Crystal	Symmetry	Theory	Result
Rb5V2O8(O2)2	P4/mnc	ML-r²SCAN	spontaneous magnetization 0.038 T
Ba2CrWO6	I4/mmm	ML-r2SCAN+U	effective mass of holes in the a–b plane 2.25 m_e